* amorphous Ge39Zn39Cu22 oxide: ML-DFT-r2SCAN (remark: a learned potential made the glass) static dielectric constant 10.7
* Fe2SrO4 (Pnma, No. 62), Sr diffusing interstitially, ion charge: 2, path: the easiest: ML-r²SCAN on a learned potential's paths migration barrier 1.61 eV
* Cd2TeO5 (C2/c, No. 15): ML-DFT-r2SCAN electronic permittivity by r2SCAN 4.29
* glassy Si0.84Y0.08La0.05Sr0.03O1.91: ML-DFT-HSE06 (remark: a learned potential made the glass) estimated gap with tail states 5.90 eV
* Cu3V3Nb6C2 (Imm2, No. 44), (101) surface: an ML model of the study of adsorption in HSE06+D4 (starting from r²SCAN's structures) adsorption energy of F by HSE06+D4 -2.59 eV
* Ge0.78125Sn0.21875/Ge interface, strained to GaAs (001): ML-HSE06 + SOC (remark: this method failed a lab check) electron barrier from the first layer into the second 0.13 eV
* CuNiZr2 (Pm, No. 6): ML-DFT-r2SCAN estimated band gap 0.00 eV
* Yb9CrInGa24Ru2 (P-42m): ML-DFT-r2SCAN plasma frequency 2.35 eV